Crystal & Space group & System & Theory & Remark & Result \\
\hline
C7H7Cl2IO2S & P-1, No. 2 & - & ML-r²SCAN+rVV10 & - & estimated band gap 3.50 eV \\
Pt & I4/mmm, No. 139 & dilute Ti impurity & ML-DFT-r2SCAN & - & heat of solution from its element -4.19 eV \\
CaTa3NbO11 & P6322, No. 182 & - & ML-DFT-r2SCAN & - & estimated band gap 3.69 eV \\
BaPt & Cmcm, No. 63 & (190)-oriented surface & ML-RPBE & - & adsorption energy of OH by RPBE -0.85 eV \\
MgHfN2 & I41/amd & Fe on Hf's site & an ML model of the study of a defect (r²SCAN, against HSE06's band edges) & further charges may be stable & defect's formation energy in mid-gap, under the growth that favours it 2.42 eV \\
Cu2SO3 & P21/c, No. 14 & (010)-oriented surface & ML-DFT-r2SCAN & - & surface energy 0.26 J/m2 \\
ZrNi2Zn2 & I4/mmm, No. 139 & (112)-oriented surface & ML-DFT-r2SCAN & - & surface energy 1.66 J/m2 \\
Ba6Co2H11C20N11 & P4212, No. 90 & (001)-oriented surface & ML-r²SCAN+rVV10 & - & surface energy 0.55 J/m2 \\